Estimated by a model fitted to DFT

{"formula": "Pt(001) on Li2CO3(001) (zabuyelite structure)", "xc": "ML-r2SCAN+rVV10", "remark": "this method failed a lab check: a work of adhesion's change between two substrates", "work of separation [J/m²]": 0.53}